Predictions of a model fitted to DFT for materials that may not exist (not first-principles results)

ML-r2SCAN+rVV10 predicts that Rh(111) on HfGeO4(001) (scheelite structure) (remark: this method failed a lab check) has a W_sep of 1.35 J m-2. ML-r2SCAN+rVV10 gives Ir(001) on Pt2Si(112) (ThH2 structure) (remark: this method failed a lab check) a W_sep of 4.23 J m-2. ML-r2SCAN+rVV10 gives the zirconium monosilicide (210)–copper(001) interface (remark: this method failed a lab check) a W_sep of 2.99 J m-2. ML-r2SCAN+rVV10 gives the zinc metatitanate (0001)–ruthenium aluminide (110) interface (remark: this method failed a lab check) a W_sep of 1.30 J m-2. ML-r2SCAN+rVV10 gives Mg(0001) on AlF3(11−20) (rhombohedral trifluoride structure) (remark: this method failed a lab check) a W_sep of 0.37 J m-2. ML-r2SCAN+rVV10 gives the Zr-terminated zirconium tin carbide (0001)–thallium(0001) interface (remark: this method failed a lab check) a W_sep of 2.38 J m-2. ML-r2SCAN+rVV10 gives the Mo-terminated trimolybdenum silicide (001)–yttrium(0001) interface (remark: this method failed a lab check) a W_sep of 3.35 J m-2. ML-r2SCAN+rVV10 gives the lead fluoride (111)–calcium(111) interface (remark: this method failed a lab check) a W_sep of 2.09 J m-2. ML-r2SCAN+rVV10 predicts that the yttrium orthoaluminate (010)–molybdenum(110) interface (remark: this method failed a lab check) has a W_sep of 2.57 J m-2. ML-r2SCAN+rVV10 predicts that the titanium monosilicide (001)–iron(110) interface (remark: this method failed a lab check) has a W_sep of 3.73 J m-2. ML-r2SCAN+rVV10 gives the Ta-terminated ditantalum boride (001)–nickel(001) interface (remark: this method failed a lab check) a W_sep of 5.60 J m-2. ML-r2SCAN+rVV10 gives the lead tungstate (101)–strontium(001) interface (remark: this method failed a lab check) a W_sep of 1.35 J m-2. ML-r2SCAN+rVV10 predicts that the zinc gallate (001)–molybdenum(110) interface (remark: this method failed a lab check) has a W_sep of 1.70 J m-2. ML-r2SCAN+rVV10 gives NiAl(110) on MgGa2O4(001) (spinel structure) (remark: this method failed a lab check) a W_sep of 0.86 J m-2. ML-r2SCAN+rVV10 gives the PtCoO2(11−20)–nickel monoaluminide (110) interface (remark: this method failed a lab check) a W_sep of 2.69 J m-2. ML-r2SCAN+rVV10 gives the palladium monosilicide (011)–sodium(110) interface (remark: this method failed a lab check) a W_sep of 1.54 J m-2. ML-r2SCAN+rVV10 predicts that the B-terminated hafnium diboride (0001)–gallium(010) interface (remark: this method failed a lab check) has a W_sep of 2.99 J m-2. ML-r2SCAN+rVV10 gives the potassium bromide (001)–iron(110) interface (remark: this method failed a lab check) a W_sep of 0.50 J m-2. ML-r2SCAN+rVV10 predicts that Cr(110) on CaO(110) (rock salt structure) (remark: this method failed a lab check) has a W_sep of 2.07 J m-2. ML-r2SCAN+rVV10 predicts that the Si-terminated cobalt monosilicide (111)–osmium(0001) interface (remark: this method failed a lab check) has a W_sep of 4.27 J m-2. ML-r2SCAN+rVV10 gives the B-terminated titanium diboride (0001)–lead(111) interface (remark: this method failed a lab check) a W_sep of 2.09 J m-2. ML-r2SCAN+rVV10 predicts that the tantalum monoboride (101)–nickel monoaluminide (110) interface (remark: this method failed a lab check) has a W_sep of 3.60 J m-2. ML-r2SCAN+rVV10 predicts that the Ta-terminated Ta2AlC(0001)–aluminum(111) interface (remark: this method failed a lab check) has a W_sep of 4.09 J m-2. ML-r2SCAN+rVV10 gives the lithium phosphate (110)–rhenium(0001) interface (remark: this method failed a lab check) a W_sep of 0.65 J m-2.